ML estimates.

Q: What does ML-r2SCAN+U and HSE06 give for GdInO4 in I4122?
A: The elastic stiffness C44 is 46.8 GPa.

Task: estimate the ML-r2SCAN shifted to the HSE06 gap result for monoclinic Li8HfZrGePbO12 in P2_1/m.
Answer: predicted absorption onset energy minus bandgap 0.442 eV